Estimates, from a fitted model

For each compound: ML-estimated volume per atom [Å³ per atom]; ML-estimated Debye characteristic temperature [K]; ML-estimated formation enthalpy [eV/atom]; ML-estimated modulus of compression [GPa]; ML-estimated shear modulus [GPa]
MnOSeSr | 21 260 -2.1 57 26
Fe4HoO12Tm3 | 11.3 480 -2.9 180 90
BaCCdF2O3 | 13.5 300 -2.5 60 28
NaCu0.9Pb1.1O4 | 13.4 280 -1.1 65 27
Ca2InLiSi2 | 22 380 -0.49 52 40
CCl3ErLa3 | 25 240 -1.7 59 28
Eu2AlSbS5 | 24 250 -1.6 45 24
BiFe2H2Li3O17P4 (space group No. 14) | 10.9 480 -2.2 77 42
Li5Nd3MgGe4 | 20 340 -0.66 56 42
LaMg3O12Si4 | 11.2 630 -3.3 130 65
NaCdGa (space group P63/mmc) | 22 230 -0.13 36 18
Bi2Cu2O8Sr2Zn (space group No. 139) | 14.1 320 -1.7 77 41
Ga8HoPd4 | 16.1 300 -0.61 120 49
RbVF6·3H2O | 11.6 260 -1.9 15 9
C2CeFO6Zn | 11.3 430 -2.4 100 42
Pd0.99Ni0.01Si4 | 15.9 460 -0.18 130 59
Ba7Ca2Mn5P20 | 23 300 -0.9 52 32
Cl13MnRb3Zn3 | 28 160 -1.6 14 6.6
TaZn2 | 14.8 360 -0.15 170 90
ClO8P2Ta | 15.3 330 -2.4 32 27
SbSmTl (space group No. 189) | 28 170 -0.77 54 25
S4Br3ClF10 | 20 140 -1.2 8 4.2
Mg2C(NF)2 (space group C2/m) | 11.0 530 -1.9 90 37
CaO7P2Zn | 11.6 490 -2.7 79 43
Cd3Cl6O26P8Pb6 | 15.2 290 -2.0 50 27
NdInPt2 | 21 210 -0.9 110 39
CsSmSe2O6 | 18.2 230 -2.0 31 16
Eu2GdGaSe5 | 27 210 -1.8 49 25
FGa4La3 | 23 280 -1.3 73 40
Ba3O8Ta2 | 17.2 260 -3.3 74 30
KSb2Os2 | 24 190 -0.07 53 27
Ba5FLa3O9 | 19.5 290 -3.3 80 37